Within ML-hybrid DFT (HSE06), Sr<sub>21</sub>V<sub>2</sub>Cd<sub>8</sub>O<sub>34</sub> (space group P-1) is found to have an energy of formation of -2.3 eV per atom. Within ML-DFT (r2SCAN), CsVGeBr6 (space group P-1) is found to have an energy of formation of -1.2 eV per atom. Within ML-DFT (r2SCAN), HgCr<sub>2</sub>Se<sub>3</sub>S (space group Imm2) is found to have an energy of formation of -0.7 eV per atom. Within ML-DFT (r2SCAN), Sc<sub>3</sub>CaGa<sub>8</sub> (space group R3m) is found to have an energy of formation of -0.6 eV per atom. AlMo6S8 (space group P1) was studied in ML-DFT (r2SCAN), where its energy of formation equals -0.8 eV per atom. Rb4Cu2Ag3SbCl12 (space group Pc) was studied in ML-r2SCAN+rVV10, where its energy of formation equals -1.3 eV per atom. Ta<sub>2</sub>Re<sub>3</sub>Ir<sub>3</sub>N<sub>12</sub> (space group Cm) was studied in ML-DFT (r2SCAN), where its energy of formation equals -0.3 eV per atom. Within ML-DFT (r2SCAN), ordered Si<sub>0.875</sub>Sn<sub>0.125</sub>AuSN (space group P2<sub>1</sub>/m) is found to have an energy of formation of -0.6 eV per atom. Within ML-DFT (r2SCAN), AgGaSn<sub>2</sub> (space group P4/mmm) is found to have an energy of formation of 0.2 eV per atom. Within ML-r2SCAN+rVV10, Sr<sub>6</sub>Mg<sub>2</sub>O (space group Fm-3m) is found to have an energy of formation of -0.6 eV per atom. Within ML-r2SCAN+rVV10, C<sub>12</sub>H<sub>14</sub>O<sub>4</sub>Zn (space group C2/c) is found to have an energy of formation of -0.3 eV per atom. ordered In<sub>0.5</sub>Ga<sub>1.5</sub>O<sub>3</sub> (space group Cm) was studied in ML-r2SCANh, where its energy of formation equals -2.0 eV per atom. Within ML-DFT (r2SCAN), Ba<sub>2</sub>Ag<sub>5</sub>Ga<sub>5</sub> (space group Amm2) is found to have an energy of formation of -0.3 eV per atom. ZrTi<sub>3</sub>Zn<sub>3</sub>B<sub>2</sub> (space group C2/m) was studied in ML-DFT (r2SCAN), where its energy of formation equals -0.5 eV per atom. Within ML-DFT (r2SCAN), ordered In<sub>0.25</sub>Ga<sub>0.75</sub>Se (space group P6<sub>3</sub>mc) is found to have an energy of formation of -0.7 eV per atom. Y<sub>2</sub>MnAl<sub>3</sub> (space group P6<sub>3</sub>/mmc) was studied in ML-DFT (PBEsol), where its energy of formation equals -0.4 eV per atom.